Estimated by a model fitted to DFT

Task: estimate the ML-r2SCAN+rVV10 result for MgSe2 (110) (Pa-3) on an AgAlSe2 (101) (I-42d) substrate.
Answer: ideal work of separation 0.77 J m-2

Task: estimate the ML-r2SCAN+rVV10 result for Pd (110) (Fm-3m) on a Pd2Ge (10-10) (P-62m) substrate.
Answer: ideal work of separation 3.43 J m-2

Q: What does ML-r2SCAN+rVV10 give for Pnma NiSi(011) on P-3m1 SrZn2As2(10-11) (remark: this method failed a lab check: work of separation)?
A: The ideal work of separation is 1.41 J m-2.

Task: estimate the ML-r2SCAN+rVV10 result for Im-3m K(110) on P63/mmc Ho(10-11).
Answer: ideal work of separation 0.69 J m-2

Task: estimate the ML-r2SCAN+rVV10 result for Fm-3m Co2FeAl(111) on P42/mnm Ti2N(111).
Answer: ideal work of separation 4.33 J m-2

Task: estimate the ML-r2SCAN+rVV10 result for Ti2GaN (0001) (P6_3/mmc) on a ZnP2 (001) (P4_32_12) substrate (remark: this method failed a lab check: work of separation).
Answer: ideal work of separation 2.78 J m-2

Task: estimate the ML-r2SCAN+rVV10 result for Pm-3m ZrIr3(111) on C2/m TaTe2(20-1).
Answer: ideal work of separation 1.74 J m-2

Task: estimate the ML-r2SCAN+rVV10 result for Pd(111) on GeO2(101) (rutile structure) (remark: this method failed a lab check: a work of adhesion's change between two substrates).
Answer: ideal work of separation 1.29 J m-2

Task: estimate the ML-r2SCAN+rVV10 result for Ag (111) (Fm-3m) on a Pd7Se2 (10-1) (P2_1/c) substrate.
Answer: ideal work of separation 2.28 J m-2

Task: estimate the ML-r2SCAN+rVV10 result for Fm-3m InTe(100) on I4/mmm Ca4P2O(001) (remark: this method failed a lab check: work of separation).
Answer: ideal work of separation 0.89 J m-2

Task: estimate the ML-r2SCAN+rVV10 result for TiW (111) (Fd-3m) [bcc (111)] on a Ti2GaN (0001) (P6_3/mmc) substrate.
Answer: ideal work of separation 4.53 J m-2

Q: What does ML-r2SCAN+rVV10 give for Li2S (110) (Fm-3m) on a SrTiO3 (110) (Pm-3m) substrate?
A: The ideal work of separation is 1.27 J m-2.

Q: What does ML-r2SCAN+rVV10 give for Cmcm CaTi2O4(021) on I4/mmm TaNi2(001)?
A: The ideal work of separation is 3.17 J m-2.

Task: estimate the ML-r2SCAN+rVV10 result for ScSi (010) (Cmcm) on a La4Ti3O12 (01-12) (R-3) substrate (remark: this method failed a lab check: work of separation).
Answer: ideal work of separation 1.55 J m-2

Task: estimate the ML-r2SCAN+rVV10 result for Cu (100) (Fm-3m) on a SrV2O6 (100) (Pnma) substrate (remark: this method failed a lab check: work of separation).
Answer: ideal work of separation 0.57 J m-2

Q: What does ML-r2SCAN+rVV10 give for Pm-3m HoRh(111) on Pm-3m ZrRu(110)?
A: The ideal work of separation is 3.51 J m-2.

Q: What does ML-r2SCAN+rVV10 give for Bi3Se4 (0001) (R-3m) on a Bi2Ir2O7 (111) (Fd-3m) substrate?
A: The ideal work of separation is 0.96 J m-2.

Task: estimate the ML-r2SCAN+rVV10 result for Fe3Si (110) (Fm-3m) on a CuGaSe2 (101) (I-42d) substrate (remark: this method failed a lab check: work of separation).
Answer: ideal work of separation 1.64 J m-2

Q: What does ML-r2SCAN+rVV10 give for ScRh3 (110) (Pm-3m) on a Pt (111) (Fm-3m) substrate?
A: The ideal work of separation is 4.12 J m-2.

Task: estimate the ML-r2SCAN+rVV10 result for Pt3Sn(111) on Ti2N(110) (anti-rutile structure) (remark: this method has passed no lab check, and failed one on pairs that react).
Answer: ideal work of separation 3.94 J m-2

Q: What does ML-r2SCAN+rVV10 give for Nb3Al2C (100) (P4_132) on a HfO2 (001) (Pbca) substrate (remark: this method failed a lab check: work of separation)?
A: The ideal work of separation is 2.31 J m-2.

Task: estimate the ML-r2SCAN+rVV10 result for MoO2 (10-1) (P2_1/c) on a ScNi2 (111) (Fd-3m) substrate.
Answer: ideal work of separation 3.12 J m-2

Task: estimate the ML-r2SCAN+rVV10 result for IrGe4 (0001) (P3_121) on a SrCaSn (100) (Pnma) substrate (remark: this method failed a lab check: work of separation).
Answer: ideal work of separation 1.66 J m-2

Q: What does ML-r2SCAN+rVV10 give for TaNi2 (001) (I4/mmm) on a ZrSi (111) (Cmcm) substrate?
A: The ideal work of separation is 3.96 J m-2.

Q: What does ML-r2SCAN+rVV10 give for Fm-3m LaSb(100) on P42/mnm RuO2(101)?
A: The ideal work of separation is 1.63 J m-2.

Q: What does ML-r2SCAN+rVV10 give for P-6m2 TaN(10-10) on Cmcm HfSi2(021)?
A: The ideal work of separation is 1.85 J m-2.

Task: estimate the ML-r2SCAN+rVV10 result for SiS2 (010) (Ibam) on a LaAlO3 (10-14) (R-3c) substrate.
Answer: ideal work of separation 0.44 J m-2

Q: What does ML-r2SCAN+rVV10 give for SiC (110) (F-43m) on a BiAlO3 (11-20) (R3c) substrate?
A: The ideal work of separation is 3.6 J m-2.

Q: What does ML-r2SCAN+rVV10 give for Pd (001) on top of bismite-type Bi2O3 (010) (remark: this method failed a lab check: a work of adhesion's change between two substrates)?
A: The ideal work of separation is 1.11 J m-2.

Task: estimate the ML-r2SCAN+rVV10 result for Cu2GeTe3 (010) (Imm2) on a MoSe2 (0001) (P6_3/mmc) substrate (remark: this method failed a lab check: work of separation).
Answer: ideal work of separation 0.28 J m-2

Q: What does ML-r2SCAN+rVV10 give for PdAs2 (110) (Pa-3) on a CrB (021) (Cmcm) substrate?
A: The ideal work of separation is 3.11 J m-2.

Task: estimate the ML-r2SCAN+rVV10 result for F-43m CuI(100) on P42/mnm GeO2(100).
Answer: ideal work of separation 0.37 J m-2